Crystal  Functional  Remark  φBn [eV]
PdCu3(100)/CaAl4O7(11-1) stack  ML-r2SCAN+rVV10 with HSE06 band edges  this method failed a lab check  2.70
PdSi(111)/KZnF3(100) stack, lattice match 2  ML-r2SCAN+rVV10 with HSE06 band edges  this method failed a lab check  2.69
V5Si3(100)/CsN3(100) stack  ML-r2SCAN+rVV10 with HSE06 band edges  this method failed a lab check  1.77
YZn(110)/GaP(110) stack  ML-r2SCAN+rVV10 with HSE06 band edges  this method failed a lab check  1.00
Ti(0001)/hexagonal MoS2(0001) stack  ML-r2SCAN+rVV10 with HSE06 band edges  this method failed a lab check  0.69
WC(11-20)/CaMgC2O6(21-34) stack  ML-r2SCAN+rVV10 with HSE06 band edges  this method failed a lab check  2.60
Pnma FeB(110) on I41/a SrZnF4(001)  ML-r2SCAN+rVV10 with HSE06 band edges  this method failed a lab check  2.17
P63/mmc Mg(0001) on P42/nmc Zn3P2(001)  ML-r2SCAN+rVV10 with HSE06 band edges  this method failed a lab check  0.79
Ta2N(0001)/InGa3N4(010) [wurtzite (11-20)] stack  ML-r2SCAN+rVV10 with HSE06 band edges  this method failed a lab check  0.07
LaNi2(100)/GeS2(001) stack  ML-r2SCAN+rVV10 with HSE06 band edges  this method failed a lab check  1.12
Fm-3m Ca(111) on F-43m AlP(110), fit 2  ML-r2SCAN+rVV10 with HSE06 band edges  this method failed a lab check  0.49
Pd4Se(100)/CaAl4O7(110) stack, lattice match 2  ML-r2SCAN+rVV10 with HSE06 band edges  this method failed a lab check  3.02
Zr5Si3(10-10)/AlSb(110) stack  ML-r2SCAN+rVV10 with HSE06 band edges  this method failed a lab check  0.96
P63/mmc Ti3Al(10-10) on P63/mmc WS2(0001)  ML-r2SCAN+rVV10 with HSE06 band edges  this method failed a lab check  0.66
Pd3Te2(010)/InP(110) stack  ML-r2SCAN+rVV10 with HSE06 band edges  this method failed a lab check  0.49
SmRh(100)/hexagonal MnS(0001) stack  ML-r2SCAN+rVV10 with HSE06 band edges  this method failed a lab check; 4f levels left out  1.22